Machine-learning estimates, not calculations

| compound | case | theory | remark | 0/-1 charge-state transition energy above the VBM [eV] |
|---|---|---|---|---|
| 4H-SiC | nearest-neighbour configuration of the F_i defect and interstitial Si | surrogate HSE06 | shallow levels aren't counted | 2.73 |